Neural-network predictions for possibly hypothetical materials.

Within ML-r2SCAN, quasi-harmonic to first order, triclinic I2Mg5O12 (P1) is found to have a mean linear thermal expansion at 300 K by r2SCAN of 9 10⁻⁶/K.

Within ML-HSE06, triclinic H28MnN6O6S12 (P-1) is found to have an estimated band gap of 2.9 eV.

Within ML-r2SCAN+rVV10, hexagonal CoK6S4 (P63mc) is found to have a hole mass of 20 m_e.

Within ML-r2SCAN, rhombohedral N2NbZr (R-3m) is found to have a resistivity at 300 K of 23 μΩ cm.

triclinic Al3BC2O12 (P-1) was studied in ML-r2SCAN, where its mean linear thermal expansion at 300 K equals 5 ppm/K.

Within ML-r2SCAN+rVV10, amorphous Si89P11 oxynitride with 60% N (remark: a learned potential made the glass) is found to have a Young's modulus of 181 GPa.

Within ML-r2SCAN, the (510) monoclinic Ga3Sc7 surface (C2/m) is found to have an adsorption energy of HCOO by r2SCAN of -3.9 eV.

a C2/m Hf2Te (001)/P6/mmm ThIr5 (10-10) junction was studied in ML-r2SCAN+rVV10 (remark: this method failed a lab check), where its work of separation equals 2.8 J/m².

Within ML-r2SCAN+rVV10, C8H14Cl4CuAs4Se2 (P-1) is found to have a hole mass of 10 m_e.

Within ML-r2SCAN with HSE06's shift, amorphous Zr0.77Ba0.12Ti0.11O0.9N0.65 (remark: a learned potential made the glass; this method failed a lab check) is found to have an estimated Tauc gap of 3.1 eV.

The (112) surface of V2N3 (P42/nmc) was studied in ML-r2SCAN, where its surface energy equals 1.1 J/m2.

V2Ga5 on a GaP (100) substrate was studied in ML-r2SCAN, where its interface energy equals 1.1 J/m².